Estimated by a model fitted to DFT

Q: What does ML-estimated r2SCAN+rVV10 give for Cmcm LaRh(010) on P42/mnm ZnF2(110) (remark: this method failed a lab check: work of separation)?
A: The work of separation W_sep is 1.43 J/m^2.

Task: estimate the ML-estimated r2SCAN+rVV10 result for YbHg (100) [Pm-3m] with a Mo3Si (100) [Pm-3n] overlayer.
Answer: work of separation W_sep 2.7 J/m^2

Q: What does ML-estimated r2SCAN+rVV10 give for ScAlO3 (110) [Pnma] with a CuAu3 (111) [Pm-3m] overlayer (remark: this method failed a lab check: work of separation)?
A: The work of separation W_sep is 0.89 J/m^2.

Q: What does ML-estimated r2SCAN+rVV10 give for R-3m Y2C(0001) on Pbcn Mo2C(010)?
A: The work of separation W_sep is 3.14 J/m^2.